Estimated by a model fitted to DFT

ML-HSE06 predicts that the first-neighbour pair formed by one P atom in place of a host O atom and Y occupying one Ti site in anatase TiO2 (remark: shallow levels aren't counted) has a (+4/+2) level measured from the valence band maximum of 2.72 eV.
surrogate r2SCAN predicts that the interstitial Si atom [+4] in YOF (space group R-3m) (rhombohedral) has an energy barrier for diffusion (excluding formation) of 2.17 eV.
surrogate HSE06 predicts that Ta on Hf's site next to interstitial K in polar orthorhombic HfO2 (remark: shallow levels aren't counted) has a -2/-3 level, VBM-referenced of 5.23 eV.
estimated HSE06 predicts that Si occupying one O site and Cu at a site normally held by Zr on neighbouring sites in baddeleyite (ZrO2) has a Fermi-level-dependent binding energy at mid-gap of 4.49 eV.
ML-HSE06 predicts that a single Cr interstitial paired with a single O interstitial at nearest-neighbour distance in β-Ga2O3 has a fixed-charge binding energy for Cr_i(+1) + O_i(0) → Cr_i–O_i(+1) of 1.38 eV.
surrogate HSE06 predicts that selenium at an oxygen site next to a Ni_i interstitial in bixbyite Sc2O3 has a binding energy of the 0 complex of 0.51 eV.
estimated HSE06 gives the As_Ga-Zr_Ga complex in zinc-blende GaAs (remark: shallow levels aren't counted) a transition level above valence band (+2/+1) of 0.43 eV.
surrogate HSE06 predicts that a complex of F on the O sublattice and a single C interstitial at nearest-neighbour separation in rutile SnO2 (remark: shallow levels aren't counted) has a transition level for +3/+1 relative to the VBM of 2.06 eV.
surrogate r2SCAN predicts that vacancy-assisted N on Si sites (with V_Si), q = -1 in 3C-SiC has a kinetic barrier to long-range diffusion of 5.75 eV.
surrogate HSE06 predicts that the Sc_Al-Te_N pair in wurtzite AlN has a neutral binding energy of 0.54 eV.
estimated HSE06 predicts that Mo substituting for In beside As at an In site in bixbyite In2O3 has a binding energy (positive if they attract) (As_In(+2) + Mo_In(+2) → As_In–Mo_In(+4)) of -0.92 eV.
ML-estimated r2SCAN gives Y on Ge moving with a neighbouring V_Ge in charge state -2 in Ge (space group Fd-3m) (diamond-cubic) a migration energy of 1.9 eV.
ML-predicted HSE06 predicts that the nearest-neighbour pair of substitutional P on the Si site and S substituting for O in alpha-quartz SiO2 (space group P3221) (remark: shallow levels aren't counted) has a (+1/-1) level measured from the valence band maximum of 5.55 eV.
ML-estimated HSE06 predicts that Cu replacing a Si atom paired with a Be interstitial in Si2N2O (space group Cmc21) (remark: shallow levels aren't counted) has a -1/-2 level relative to the VBM of 5.1 eV.
ML-estimated r2SCAN gives vacancy-assisted Mo on Be sites (with V_Be) in charge state -2 in BeO (space group P63mc) (wurtzite) a diffusion barrier of 2.42 eV.
ML-predicted r2SCAN gives Zr(B) diffusing via V(B) [-1] in BAs (space group F-43m) (zinc-blende) a kinetic barrier to long-range diffusion of 3.79 eV.
surrogate HSE06 gives Be substituting for Al immediately neighbouring the Sn_Al substitutional defect in alpha-Al2O3 (remark: shallow levels aren't counted) a location of ε(+1/0) above the valence band edge of 0.69 eV.
ML-predicted HSE06 gives Cd on Ga's site next to interstitial Cu in wurtzite GaN a binding energy with pair and constituents neutral of 3.54 eV.
surrogate HSE06 predicts that the complex formed by substitutional Ta on the Cu site and an interstitial vanadium atom in cuprite Cu2O has a binding energy of the complex (neutral defects, positive means attraction) of 0.82 eV.
ML-estimated r2SCAN predicts that the interstitial Ti atom carrying total charge +4 in CdTe (zinc-blende) has a rate-limiting migration barrier of 1.36 eV.
ML-estimated HSE06 gives a nearest-neighbor pair of an extra, interstitial H atom and interstitial Cu in silicon an association energy for Cu_i(+1) + H_i(-1) → Cu_i–H_i(0) of 1.29 eV.
ML-predicted HSE06 predicts that a complex of Cu substituting for Ge and the V_O defect at nearest-neighbour separation in rutile GeO2 (space group P42/mnm) has a binding energy (positive if they attract) (between neutral defects) of 5.64 eV.
ML-predicted HSE06 predicts that substitutional B on the Zn site paired with a single N atom replacing O at nearest-neighbour distance in InGaZnO4 (space group P2/m) (an ordered alloy) (remark: shallow levels aren't counted) has a thermodynamic +6/+5 level above the valence band of 0.4 eV.
surrogate hybrid DFT (HSE06) gives Mg on Ge's site next to vanadium (V, which isn't a vacancy) on Ge's site in zinc-blende SiGe (space group F-43m) (an ordered alloy) (remark: shallow levels aren't counted) a (1+/1-) level relative to the valence band maximum of 0.06 eV.
ML-predicted HSE06 gives the nearest-neighbour pair of the Cr_i defect and Ta on the Si sublattice in β-Si3N4 (remark: shallow levels aren't counted) a 0/-1 thermodynamic level (from VBM) of 4.34 eV.
estimated HSE06 gives Ba on Si's site next to Y on Zr's site in ZrSiO4 (space group I41/amd) (remark: shallow levels aren't counted) a transition level above valence band (-2/-3) of 2.98 eV.
ML-estimated HSE06 predicts that N in place of one B atom next to the B vacancy in bulk hexagonal BN has a binding energy (positive if they attract) (N_B(+1) + v_B(-1) → N_B–v_B(0)) of 2.49 eV.
ML-HSE06 gives the Ba_W-Ga_W complex in 2H-WSe2 (space group P63/mmc) a charge-conserving binding energy for Ba_W(-1) + Ga_W(-1) → Ba_W–Ga_W(-2) of 0.98 eV.
ML-predicted HSE06 gives the nearest-neighbour pair of the O vacancy and one Zr atom in place of a host Sn atom in litharge-type SnO a pair binding energy (Zr_Sn(0) + v_O(+2) → Zr_Sn–v_O(+2)) of -0.03 eV.
surrogate HSE06 predicts that the Y_Mg-Li_i complex in MgO (space group Fm-3m) has a binding energy in the neutral charge state of 0.53 eV.
ML-predicted HSE06 predicts that In on Y's site next to Si on Y's site in bixbyite Y2O3 (remark: shallow levels aren't counted) has a transition level above valence band (+2/+1) of 0.72 eV.
surrogate HSE06 predicts that I at an As site paired with Mg replacing a Ga atom in In0.5Ga0.5As, with In and Ga in alternate (001) planes (the real alloy is mostly random) has a reaction energy gain for I_As(+2) + Mg_Ga(-1) → I_As–Mg_Ga(+1) of 0.83 eV.